{"formula": "monoclinic C12H17N3O2S", "sg": "Pc", "case": "C_N defect", "xc": "ML-hybrid DFT (HSE06)", "remark": "further charges may be stable", "trap level Et − Ev (0/-) [eV]": 2.67}
{"formula": "CuAu (101) on a rutile-structured OsO2 (101) substrate", "xc": "ML-r2SCAN+rVV10", "remark": "this method failed a lab check", "work of interfacial separation per unit area [J m-2]": 1.58}
{"formula": "Ti9Al3GaCu2Pd3", "sg": "R-3m", "xc": "ML-DFT (r2SCAN)", "compression modulus [GPa]": 138}
{"formula": "hexagonal Ti6SbGa2", "sg": "P-62m", "xc": "ML-DFT (r2SCAN)", "predicted band-gap energy [eV]": 0.00}
{"formula": "bilayer ThNBr", "xc": "ML-r2SCAN+rVV10", "remark": "this method failed a lab check", "separation work [J m-2]": 0.368}
{"formula": "YTeAsCl4", "sg": "Cmc21", "xc": "ML-r2SCAN+rVV10", "average electron effective mass [m_e]": 0.83}
{"formula": "In3Hf electrode on a-Al2O3", "xc": "ML-DFT (r2SCAN)", "remark": "a learned potential made the glass", "unrelaxed interfacial separation energy per unit area [J m-2]": 0.63}
{"formula": "monoclinic Pd(C4H4N2)(OCN)", "sg": "P2_1", "xc": "ML-r2SCAN and r2SCAN+rVV10", "static dielectric constant ε0": 4.33}
{"formula": "Fr2Te", "sg": "Fm-3m", "case": "Sr atom occupying a Fr lattice site", "xc": "ML-hybrid DFT (HSE06)", "remark": "further charges may be stable", "trap level Et − Ev (+/0) [eV]": 2.21}
{"formula": "rhombohedral Ba-Sr-Ca compound Ba2Sr2Ca3", "sg": "R-3m", "xc": "ML-DFT (r2SCAN)", "G-modulus [GPa]": 6.5}
{"formula": "Al (111) on a ThH2-structured Pt2Si (100) substrate", "xc": "ML-r2SCAN+rVV10", "remark": "this method failed a lab check", "work of interfacial separation per unit area [J m-2]": 3.01}
{"formula": "rhombohedral rubidium scandium oxide (RbSc3O5)", "sg": "R32", "case": "H_i defect", "xc": "an ML model of the study of a defect (r2SCAN, against HSE06's band edges)", "remark": "further charges may be stable", "ΔEf of the defect at midgap under optimal growth conditions for its formation [eV]": 0.88}
{"formula": "cubic Sc4AsS3", "sg": "Pm-3m", "xc": "ML-DFT (r2SCAN)", "G-modulus [GPa]": 65}
{"formula": "CdBe2Se3", "sg": "Fdd2", "case": "interstitial O", "xc": "an ML model of the study of a defect (r2SCAN, against HSE06's band edges, with one trapped carrier's self-interaction removed)", "remark": "further charges may be stable", "ΔEf of the defect at midgap under optimal growth conditions for its formation [eV]": 2.43}
{"formula": "GaSb/In0.5Al0.5As0.9375Sb0.0625 on InP(001)", "xc": "ML-HSE06 + SOC", "remark": "this method failed a lab check", "VBO (first layer − the second layer) [eV]": 1.04}
{"formula": "tetragonal Ti-V-Au compound Ti2VAu", "sg": "P4/mmm", "xc": "ML-DFT (r2SCAN)", "compression modulus [GPa]": 137}
{"formula": "a-GeO2-Bi2O3-Al2O3 (26.4 mol% Bi2O3 and 8.8 mol% Al2O3, balance GeO2)", "xc": "ML-DFT (r2SCAN)", "remark": "a learned potential made the glass", "total dielectric constant (electronic + ionic)": 14.1}
{"formula": "β-(AlxIn1−x)2O3 (x = 0.75)/β-(AlxGa1−x)2O3 (x = 0.375) heterostructure, coherently strained to (010)-oriented β-Al0.5In0.5GaO3", "xc": "an ML model of a dielectric-dependent hybrid + SOC", "remark": "this method failed a lab check", "VBO (first layer − the second layer) [eV]": -0.30}
{"formula": "monoclinic barium scandium oxide (BaSc4O7)", "sg": "C2/c", "case": "(0 0 1) face", "xc": "an ML model of the study of adsorption in HSE06 (starting from r2SCAN's structures)", "HSE06 ΔE_ads(F) [eV]": 0.73}
{"formula": "Fe2AlWO6", "sg": "P21/c", "xc": "ML-r2SCAN+U", "compression modulus [GPa]": 214}
{"formula": "InBAs2", "sg": "R3m", "case": "neutral As vacancy, As-rich", "xc": "ML-r2SCAN+rVV10", "formation energy E_f [eV]": 1.77}
{"formula": "triclinic strontium magnesium molybdenum oxide (Sr6MgMo4O18)", "sg": "P1", "xc": "ML-r2SCAN+U", "predicted band-gap energy [eV]": 1.16}
{"formula": "a-Ti52Te33In15", "xc": "ML-r2SCAN+rVV10", "remark": "a learned potential made the glass", "elastic modulus [GPa]": 60}
{"formula": "β-(AlxGa1−x)2O3 (x = 0.25)/β-(AlxIn1−x)2O3 (x = 0.75) heterostructure, coherently strained to (−201)-oriented β-Al0.5Ga1.5O3", "xc": "an ML model of a dielectric-dependent hybrid + SOC", "remark": "this method failed a lab check", "VBO (first layer − the second layer) [eV]": -0.02}
{"formula": "RuO2/ZnTe (110) interface", "xc": "ML-DFT (r2SCAN)", "interfacial energy [J m-2]": -0.49}
{"formula": "Y5Au2Te2", "sg": "Cmce", "xc": "ML-r2SCAN+rVV10", "ΔEf [eV per atom]": -1.15}
{"formula": "a-HfO2-SiO2-ZrO2-Ta2O5 (25.8 mol% SiO2, 22.7 mol% ZrO2 and 3.1 mol% Ta2O5, balance HfO2)", "xc": "ML-DFT (r2SCAN)", "remark": "a learned potential made the glass", "total dielectric constant (electronic + ionic)": 14.7}
{"formula": "Sr5NbP5", "sg": "Pbcm", "xc": "ML-DFT (r2SCAN)", "G-modulus [GPa]": 28.2}
{"formula": "α-Tl (10-10)/orthorhombic RuGa2 (010)", "xc": "ML-r2SCAN+rVV10 with HSE06 band edges", "remark": "this method failed a lab check", "electron barrier height [eV]": 0.81}
{"formula": "Pm-3n W(100) on Fm-3m GeTe(111)", "xc": "ML-r2SCAN+rVV10", "remark": "this method failed a lab check", "interface separation energy [J m-2]": 2.95}
{"formula": "tetragonal Sr3SiO5 (101)/ferroelectric orthorhombic HfO2 (210) heterojunction", "xc": "ML-r2SCAN+rVV10 with HSE06 band edges", "VBO (film − the substrate) [eV]": 0.62}
{"formula": "K2Pb(SO4)2", "sg": "R-3m", "xc": "ML-hybrid DFT (HSE06)", "predicted band-gap energy [eV]": 6.14}